Crystal & Space group & Theory & Spin polarization ratio at the Fermi energy (absolute value) [%] \\
\hline
CeMn3CrAgB7 & P3m1 & ML-DFT (r2SCAN) & 0.7 \\